ML-HSE06 with spin–orbit coupling predicts that a GaP0.3125Sb0.6875/InSb heterostructure on a (001) InP substrate (remark: this method failed a lab check) has an Ev(GaP0.3125Sb0.6875) - Ev(InSb) of -0.7 eV.
ML-HSE06 with spin–orbit coupling gives an In0.4375Ga0.5625As/Zn0.3125Cd0.6875Se heterostructure on a (001) GaSb substrate (remark: this method failed a lab check) an Ev(In0.4375Ga0.5625As) - Ev(Zn0.3125Cd0.6875Se) of 0.9 eV.
ML-HSE06 with spin–orbit coupling gives an In0.25Al0.75Sb/GaN heterostructure on a (10−10) GaN substrate (remark: this method failed a lab check) an Ev(In0.25Al0.75Sb) - Ev(GaN) of 1.8 eV.
ML-HSE06 with spin–orbit coupling predicts that a ZnS0.9375Te0.0625/Ga heterostructure on a (001) GaAs substrate (remark: this method failed a lab check) has an Ev(ZnS0.9375Te0.0625) - Ev(Ga) of -1.2 eV.
ML-HSE06 with spin–orbit coupling gives an InAs/AlAs0.25Sb0.75 heterostructure on a (001) In0.1875Al0.8125Sb substrate (remark: this method failed a lab check) an Ev(InAs) - Ev(AlAs0.25Sb0.75) of -0.1 eV.
ML-HSE06 with spin–orbit coupling predicts that Ge/GaAs0.4375P0.5625 on GaAs(001) (remark: this method failed a lab check) has an Ev(Ge) - Ev(GaAs0.4375P0.5625) of 0.7 eV.
ML-HSE06 with spin–orbit coupling gives InAs0.1875P0.8125/InP on Al0.375Ga0.625As(001) (remark: this method failed a lab check) an Ev(InAs0.1875P0.8125) - Ev(InP) of 0.2 eV.
ML-HSE06 with spin–orbit coupling predicts that an AlAs0.5625Sb0.4375/AlSb heterostructure on a (001) InP substrate (remark: this method failed a lab check) has an Ev(AlAs0.5625Sb0.4375) - Ev(AlSb) of -0.5 eV.
ML-HSE06 with spin–orbit coupling gives In0.8125Al0.1875P0.8125Sb0.1875/InAs0.8125P0.1875 on InAs(001) (remark: this method failed a lab check) an Ev(In0.8125Al0.1875P0.8125Sb0.1875) - Ev(InAs0.8125P0.1875) of 0.0 eV.
ML-HSE06 with spin–orbit coupling gives an AlAs0.0625P0.375Sb0.5625/InAs0.8125P0.1875 heterostructure on a (110) InAs substrate (remark: this method failed a lab check) an Ev(AlAs0.0625P0.375Sb0.5625) - Ev(InAs0.8125P0.1875) of 0.1 eV.
ML-HSE06 with spin–orbit coupling gives In0.75Ga0.25As/GaAs0.75P0.25 on InP(001) (remark: this method failed a lab check) an Ev(In0.75Ga0.25As) - Ev(GaAs0.75P0.25) of 0.0 eV.
ML-HSE06 with spin–orbit coupling predicts that a GaP0.3125Sb0.6875/AlAs0.4375Sb0.5625 heterostructure on a (001) InP substrate (remark: this method failed a lab check) has an Ev(GaP0.3125Sb0.6875) - Ev(AlAs0.4375Sb0.5625) of 0.5 eV.
ML-HSE06 with spin–orbit coupling gives Hg0.125Mg0.875S/Si0.90625Ge0.09375 on Ge(001) (remark: this method failed a lab check) an Ev(Hg0.125Mg0.875S) - Ev(Si0.90625Ge0.09375) of -1.9 eV.
ML-HSE06 with spin–orbit coupling gives a Ge/Si0.78125Ge0.125Sn0.09375 heterostructure on a (001) Si0.34375Ge0.65625 substrate (remark: this method failed a lab check) an Ev(Ge) - Ev(Si0.78125Ge0.125Sn0.09375) of 0.5 eV.
ML-HSE06 with spin–orbit coupling predicts that AlP/Zn0.5Cd0.5S on ZnSe(001) (remark: this method failed a lab check) has an Ev(AlP) - Ev(Zn0.5Cd0.5S) of 0.7 eV.
ML-HSE06 with spin–orbit coupling predicts that a GaSb/In0.25Al0.75As0.1875Sb0.8125 heterostructure on a (001) AlP0.0625Sb0.9375 substrate (remark: this method failed a lab check) has an Ev(GaSb) - Ev(In0.25Al0.75As0.1875Sb0.8125) of 0.4 eV.
ML-HSE06 with spin–orbit coupling predicts that an In0.0625Ga0.9375As/CdS heterostructure on a (001) GaAs substrate (remark: this method failed a lab check) has an Ev(In0.0625Ga0.9375As) - Ev(CdS) of 1.4 eV.
ML-HSE06 with spin–orbit coupling gives InP0.875Sb0.125/In0.1875Al0.8125As0.5625Sb0.4375 on InP(001) (remark: this method failed a lab check) an Ev(InP0.875Sb0.125) - Ev(In0.1875Al0.8125As0.5625Sb0.4375) of -0.2 eV.
ML-HSE06 with spin–orbit coupling predicts that GaAs/AlAs0.3125P0.625Sb0.0625 on In0.625Al0.375As(001) (remark: this method failed a lab check) has an Ev(GaAs) - Ev(AlAs0.3125P0.625Sb0.0625) of 0.5 eV.
ML-HSE06 with spin–orbit coupling predicts that an In0.375Al0.625Sb/In0.8125Ga0.1875As heterostructure on a (001) In0.125Al0.875Sb substrate (remark: this method failed a lab check) has an Ev(In0.375Al0.625Sb) - Ev(In0.8125Ga0.1875As) of 0.2 eV.
ML-HSE06 with spin–orbit coupling gives an In0.5625Ga0.4375As/In0.25Al0.75As0.875P0.125 heterostructure on a (001) InP substrate (remark: this method failed a lab check) an Ev(In0.5625Ga0.4375As) - Ev(In0.25Al0.75As0.875P0.125) of 0.3 eV.
ML-HSE06 with spin–orbit coupling predicts that an In0.3125Al0.6875As/GaAs0.75Sb0.25 heterostructure on a (001) CdS substrate (remark: this method failed a lab check) has an Ev(In0.3125Al0.6875As) - Ev(GaAs0.75Sb0.25) of -0.6 eV.
ML-HSE06 with spin–orbit coupling predicts that a GaAs0.25Sb0.75/In0.5Ga0.5As0.75P0.25 heterostructure on a (110) CdS0.125Se0.875 substrate (remark: this method failed a lab check) has an Ev(GaAs0.25Sb0.75) - Ev(In0.5Ga0.5As0.75P0.25) of 0.5 eV.
ML-HSE06 with spin–orbit coupling gives a ZnS0.0625Se0.9375/MgS heterostructure on a (110) Zn0.25Mg0.75S substrate (remark: this method failed a lab check) an Ev(ZnS0.0625Se0.9375) - Ev(MgS) of 1.7 eV.
ML-HSE06 with spin–orbit coupling predicts that In0.4375Ga0.5625As/Ge on GaAs(110) (remark: this method failed a lab check) has an Ev(In0.4375Ga0.5625As) - Ev(Ge) of -0.4 eV.
ML-HSE06 with spin–orbit coupling predicts that an In0.25Ga0.75As0.8125P0.1875/GaAs0.5Sb0.5 heterostructure on a (001) InP substrate (remark: this method failed a lab check) has an Ev(In0.25Ga0.75As0.8125P0.1875) - Ev(GaAs0.5Sb0.5) of -0.3 eV.
ML-HSE06 with spin–orbit coupling predicts that an In0.75Al0.25As0.3125P0.125Sb0.5625/In0.125Al0.8125Ga0.0625Sb heterostructure on a (001) Zn0.1875Cd0.8125Te substrate (remark: this method failed a lab check) has an Ev(In0.75Al0.25As0.3125P0.125Sb0.5625) - Ev(In0.125Al0.8125Ga0.0625Sb) of 0.0 eV.
ML-HSE06 with spin–orbit coupling gives an Al0.5625Ga0.4375As0.625Sb0.375/In0.25Al0.75As0.125Sb0.875 heterostructure on a (001) GaSb substrate (remark: this method failed a lab check) an Ev(Al0.5625Ga0.4375As0.625Sb0.375) - Ev(In0.25Al0.75As0.125Sb0.875) of -0.1 eV.
ML-HSE06 with spin–orbit coupling gives CdS0.0625Se0.3125Te0.625/CdSe0.5Te0.5 on Zn0.5Mg0.5Te(110) (remark: this method failed a lab check) an Ev(CdS0.0625Se0.3125Te0.625) - Ev(CdSe0.5Te0.5) of 0.1 eV.
ML-HSE06 with spin–orbit coupling predicts that GaAs0.75P0.25/AlP on GaAs(001) (remark: this method failed a lab check) has an Ev(GaAs0.75P0.25) - Ev(AlP) of 0.8 eV.
ML-HSE06 with spin–orbit coupling predicts that an Al0.8125Ga0.1875As/AlAs0.875Sb0.125 heterostructure on a (001) In0.875Ga0.125P substrate (remark: this method failed a lab check) has an Ev(Al0.8125Ga0.1875As) - Ev(AlAs0.875Sb0.125) of 0.0 eV.
ML-HSE06 with spin–orbit coupling predicts that Zn0.4375Cd0.5625Se/Al0.125Ga0.875As0.75P0.25 on InP(001) (remark: this method failed a lab check) has an Ev(Zn0.4375Cd0.5625Se) - Ev(Al0.125Ga0.875As0.75P0.25) of -0.9 eV.